These calculated values have been blurred a little, so none is exact

crystal	space group	system	method	remark	result
SnO2	P42/mnm	Zr_Sn-V_Sn pair with charge -4, rutile	approximate r2SCAN	-	rate-limiting migration barrier (in all three dimensions) 3.35 eV
HfO2	P21/c	As migration by the interstitial mechanism, monoclinic, charge -1	approximate r2SCAN	-	migration barrier (within the (1 0 0) plane) 1.4 eV
GaSb	F-43m	Hf_Ga–V_Ga pair with charge -2, zinc-blende	approximate HSE06	At the lowest form or the saddle a carrier is only weakly bound, and spreads over much of the supercell	migration barrier (in all three dimensions) 1.77 eV
La2O3	P-3m1	Mo atom at an interstitial site carrying total charge +2, hexagonal	approximate r2SCAN	The lowest form's or the saddle's largest moves, in the smaller cell and then in HSE06, add up to over 0.8 Å, so HSE06's value is less sure; If the spin changes on the way, to 2 unpaired electrons, the barrier in r2SCAN could be as low as 2.43 eV; If the spin changes on the way, to 2 unpaired electrons, the barrier in HSE06 could be as low as 2.43 eV	migration barrier (within the (0 0 1) plane) 2.96 eV